{"formula": "Mn3V4Ru3AuO22", "sg": "P1", "xc": "ML-DFT-HSE06", "estimated E_gap [eV]": 1.13}
{"formula": "Ca6InP2Ir3", "sg": "C2/m", "xc": "ML-DFT-HSE06", "estimated E_gap [eV]": 0.00}
{"formula": "Ba5(BSe3)3Cl", "sg": "C2221", "xc": "ML-DFT-HSE06", "estimated E_gap [eV]": 3.06}
{"formula": "Ba2Sb2Te2PtS10", "sg": "P21/c", "xc": "ML-DD-r2SCANH with spin-orbit coupling", "estimated E_gap [eV]": 2.15}
{"formula": "BaCa2Tl3Br9", "sg": "Pnc2", "xc": "ML-DFT-HSE06", "estimated E_gap [eV]": 4.53}
{"formula": "Fr3AlH7", "sg": "C2/m", "xc": "ML-DFT-HSE06", "estimated E_gap [eV]": 2.52}
{"formula": "YRb(SeO4)2", "sg": "R-3", "xc": "ML-DFT-HSE06", "estimated E_gap [eV]": 6.25}
{"formula": "SrMg3Cd8Zn4Te16", "sg": "I-4", "xc": "ML-HSEsol", "estimated E_gap [eV]": 1.96}
{"formula": "W2FeTeO6", "sg": "Fm-3m", "xc": "ML-DFT-HSE06", "estimated E_gap [eV]": 0.41}
{"formula": "Nd2SmTl3W6O24", "sg": "P42/nnm", "xc": "ML-DFT-HSE06", "remark": "4f levels left out", "estimated E_gap [eV]": 4.16}
{"formula": "Tm(OH)2Cl", "sg": "Imm2", "xc": "ML-DFT-HSE06", "remark": "4f levels left out", "estimated E_gap [eV]": 6.20}
{"formula": "In4Ga12Ge7Te31", "sg": "P21", "xc": "ML-DFT-HSE06", "estimated E_gap [eV]": 1.21}
{"formula": "Sr3Ca3SnS8", "sg": "R-3m", "xc": "ML-DFT-HSE06", "estimated E_gap [eV]": 1.89}
{"formula": "RbCdF3", "sg": "Pm-3m", "xc": "ML-DFT-HSE06", "estimated E_gap [eV]": 5.37}
{"formula": "Be3Zn3Se4S2", "sg": "Cc", "xc": "ML-DFT-HSE06", "estimated E_gap [eV]": 3.70}
{"formula": "Ca5In2S8", "sg": "P-3m1", "xc": "ML-DFT-HSE06", "estimated E_gap [eV]": 2.02}